Surrogate-model predictions for materials that may not exist (not first-principles results)

formula, symmetry, system, functional, remark, result
ordered CrTeI0.5Br0.5, Imm2, (001) surface plane, ML-r2SCAN+rVV10, -, surface energy γ 0.2 J/m²
"Ga0.375In0.625As–In0.75Al0.25As0.125P0.875 heterointerface, (001) orientation, at the in-plane lattice constant of InP", -, -, ML-HSE06+SOC, this method failed a lab check, conduction band offset Ec(In0.75Al0.25As0.125P0.875) − Ec(In0.625Ga0.375As) 0.6 eV
"β-Ga0.75Al1.25O3–β-Al1.5In0.25Ga0.25O3 heterointerface, (−201) orientation, at the in-plane lattice constant of β-In0.25Ga1.75O3", -, -, an ML model of a dielectric-dependent hybrid+SOC, this method failed a lab check, valence band offset Ev(β-Al1.25Ga0.75O3) − Ev(β-Al1.5In0.25Ga0.25O3) 0.0 eV
intermetallic SrLa3Pd8, R3m, -, ML-r2SCAN meta-GGA, -, predicted energy band gap 0.0 eV
amorphous La0.6Si0.4O1.7 in contact with Si, -, -, ML-r2SCAN with hybrid band edges, a learned potential made the glass; this method failed a lab check, conduction band offset Ec(La0.6Si0.4O1.7) − Ec(Si) 2.4 eV
orthorhombic CaTi2O4 (001) deposited on trigonal MgAl2C2 (10-11), -, -, ML-r2SCAN+rVV10, this method failed a lab check, work of separation per unit area 1.7 J/m²
titanium vanadium carbide (TiV5C3), C2/m, (131) surface plane, ML-r2SCAN meta-GGA, -, work function 4.0 eV
cerium silicide (Ce5Si3), I4/mcm, "neutral Ce vacancy (V_Ce), Ce-rich", ML-r2SCAN meta-GGA, -, defect formation enthalpy ΔHf 1.7 eV
amorphous Sb21P5La50Se24, -, -, ML-r2SCAN+rVV10, a learned potential made the glass, formation energy -1.5 eV atom⁻¹
bismuth cobalt gallium sulfide (BiCo2GaS6), P2_1/m, -, ML-r2SCAN meta-GGA, -, hole eff. mass 1.2 m0
lanthanum platinum thorium selenide (LaPt6ThSe8), Pm-3, (211) surface plane, ML-RPBE, -, adsorption energy of atomic hydrogen at the GGA-RPBE level -0.1 eV
Ca2BeAs2, Ibam, (130) surface, ML-r2SCAN+rVV10, -, surface energy γ 0.8 J/m²
PtMgNiGeGa2, P3m1, -, ML-r2SCAN meta-GGA, -, predicted energy band gap 0.0 eV
intermetallic Y6Mg5Au, Cmmm, -, ML-r2SCAN meta-GGA, -, plasma frequency 2.8 eV
SrC2O4·2H2O, P2_1/c, -, ML-r2SCAN+rVV10, -, hole eff. mass 9 m0
Cs2CuTaSe4, Fddd, interstitial F, "an ML model of the study of a defect (r2SCAN+rVV10, against HSE06's band edges)", further charges may be stable, defect formation energy at mid-gap under the most favorable growth conditions 1.0 eV